# A fitted model's guesses (not calculations)

Task: estimate the ML-r2SCAN+rVV10 result for the (010) surface of ZrTaN3 (Pc).
Answer: ionisation energy 5.84 eV

Task: estimate the ML-hybrid DFT (HSE06) result for scandium niobate (P2/c, no. 13).
Answer: static ε_r 24.3